Estimates for ideal, clean interfaces

surrogate r2SCAN+rVV10 run on P63/mcm Zr5Al3C(0001) on R-3m GaGeTe(0001) (remark: this method failed a lab check: work of separation) finished: work of separation = 1.46 J/m²
surrogate r2SCAN+rVV10 run on ZrW2 (110)/SrTiO3 (110) junction (remark: this method failed a lab check: work of separation) finished: work of separation = 2.64 J/m²
surrogate r2SCAN+rVV10 run on HfTe2 (0001)/Ba3SnO (111) junction finished: work of separation = 1.2 J/m²
surrogate r2SCAN+rVV10 run on AuSn4 (001)/Hf (0001) junction finished: work of separation = 2.86 J/m²
surrogate r2SCAN+rVV10 run on Cu (110)/Li3Sb (100) junction (remark: this method failed a lab check: work of separation) finished: work of separation = 1.67 J/m²
surrogate r2SCAN+rVV10 run on NbAu2 (10-11)/HfSi2 (021) junction finished: work of separation = 2.9 J/m²
surrogate r2SCAN+rVV10 run on Ti3B4 (001)/RbLaO2 (0001) junction (remark: this method failed a lab check: work of separation) finished: work of separation = 0.26 J/m²
surrogate r2SCAN+rVV10 run on F-43m BAs(110) on Fm-3m Rb2O(110) finished: work of separation = 0.75 J/m²
surrogate r2SCAN+rVV10 run on Ti5Si4 (100)/As (0001) junction finished: work of separation = 1.96 J/m²
surrogate r2SCAN+rVV10 run on Ti3AlC2 (0001)/Ta5N6 (0001) junction finished: work of separation = 2.62 J/m²
surrogate r2SCAN+rVV10 run on FeNi3 (110)/WC (10-10) junction finished: work of separation = 4.44 J/m²
surrogate r2SCAN+rVV10 run on Pb (100)/ZrGe (001) junction finished: work of separation = 1.31 J/m²